ML estimates for known or invented materials (not first-principles results):

crystal, symmetry, system, theory, enthalpy of dissolution of the solute from its elemental form [eV]
In, Fm-3m, dilute Ti solute, ML-r2SCAN, 0.28
Y, "Im-3m, #229", Si at infinite dilution, ML-r2SCAN, -1.03